compound & symmetry & case & functional & remark & result \\
\hline
a-As11Ge34Te55 & - & - & ML-r2SCAN+D3 & a learned potential made the glass & estimated gap without tail states 0.95 eV \\
Sr8Ca2C3S6Br8N2 & C2/m & - & ML-DFT-r2SCAN & - & hole mass 11.4 m_e \\
LaZn on SiGe(001) & - & - & ML-r2SCAN with HSE06 band edges & this method failed a lab check & electron barrier 0.33 eV \\
a-Ge29Se36Si12Te23 & - & - & an ML model of a learned potential & - & density 4.37 g/cm³ \\
Tl3PS3 & R3m & - & ML-r2SCAN+rVV10 & without LO-TO splitting & top optical phonon 493 cm-1 \\
La3Ni3Pt2 & C2 & Ni and Pt on each other's sites, charge: 0 & ML-DFT-r2SCAN & - & energy to exchange two nearby atoms 0.24 eV \\
Na8GaAl4HSi6GeO26F & P1 & - & ML-DFT-r2SCAN & - & bulk modulus 63 GPa \\
Na4Li7CuP4 & P-43m & - & ML-DFT-r2SCAN & - & mean lattice thermal conductivity with one isotope of each element at 300 K by the Boltzmann equation in r2SCAN 1.78 W/(m K) \\